formula  functional  remark  estimated Tauc optical gap [eV]
amorphous Ge33Se67  ML-r2SCAN with HSE06's shift  a learned potential made the glass; this method failed a lab check  1.5